- Li2BaSiTe4 (I-42m): ML-DFT-r2SCAN (remark: without LO-TO splitting) highest optical phonon frequency at Γ 363 cm-1
- SrDy2S4 (Pnma): ML-r2SCANh (remark: without LO-TO splitting) highest optical phonon frequency at Γ 343 cm-1